Estimated by a model fitted to DFT

[ML-HSE] InGaZnO4 (P2/m), O_i–Mn_i center, alloy in an ordered configuration (remark: shallow levels aren't counted): (4+/3+) level relative to the valence band maximum = 0.1 eV
[estimated HSE] 2H-MoS2 (P63/mmc), Nb on Mo's site next to W on Mo's site: pair binding energy (energy released on pairing) for Nb_Mo′ + W_Mo× ⇌ (Nb_Mo–W_Mo)′ = -0.13 eV
[estimated HSE] zircon-type ZrSiO4, Sr_Si–In_Zr center: pair binding energy (energy released on pairing) for In_Zr′ + Sr_Si× ⇌ (In_Zr–Sr_Si)′ = 0.46 eV
[ML-estimated HSE] alpha-Al2O3 (R-3c), Si on Al's site next to interstitial Na (remark: shallow levels aren't counted): (2+/0) level relative to the valence band maximum = 6.19 eV